Machine-learning estimates, not calculations

| crystal | case | theory | remark | -2/-3 level below the conduction band minimum [eV] |
|---|---|---|---|---|
| monoclinic HfO2 | C_Hf substitution next to substitutional W on the Hf sublattice | surrogate HSE06 | shallow levels aren't counted | 0.81 |